Properties predicted by machine learning for known or invented materials

| Compound | Space group | Method | Optical birefringence |
|---|---|---|---|
| AgCO2 | No. 44 | ML-DFT-HSE06 | 0.278 |
| Mg3FeInN4 | No. 14 | ML-DFT-HSE06 | 0.157 |
| BaSeO2 | No. 86 | ML-DFT-HSE06 | 0.091 |
| Na4Li3Be8Tl9F32 | R3 | ML-DFT-r2SCAN | 0.009 |
| TbAgTeSe | No. 4 | ML-DFT-HSE06 | 0.145 |
| Lu3C6O17F11 | R-3m | ML-DFT-HSE06 | 0.072 |
| CaAc2ZrO6 | No. 148 | ML-DFT-r2SCAN | 0.067 |
| MgZnSi2P4 | No. 7 | ML-DFT-HSE06 | 0.044 |
| YZrF7 | No. 4 | ML-DFT-r2SCAN | 0.012 |
| Gd2TmMg3Zn6N9 | P63/mmc | ML-DFT-r2SCAN | 0.068 |
| CsC2N7O6 | No. 2 | ML-DFT-r2SCAN | 0.099 |
| SrCaZr2O6 | No. 44 | ML-DFT-HSE06 | 0.013 |